(NH$_{4}$)$_{2}$PdF$_{6}$ / ML-estimated refractive index / 1.52
Update: K$_{5}$GeP$_{3}$ ML-estimated E_g is 0.20 electron-volts.